Estimates from a network trained on simulations:

ML-DFT-r2SCAN run on AlTl on amorphous HfSiO4 (remark: a learned potential made the glass; this method failed a lab check) finished: metal gate effective work function = 3.94 eV
ML-DFT-r2SCAN run on crystalline Ca3Fe on amorphous HfO2 (remark: a learned potential made the glass; this method failed a lab check) finished: metal gate effective work function = 3.29 eV
ML-DFT-r2SCAN run on crystalline Mo3YN4 on amorphous HfO2 (remark: a learned potential made the glass; this method failed a lab check) finished: metal gate effective work function = 3.67 eV
ML-DFT-r2SCAN run on Ga3Ir/amorphous SiO2 gate stack (remark: a learned potential made the glass; this method failed a lab check) finished: metal gate effective work function = 4.10 eV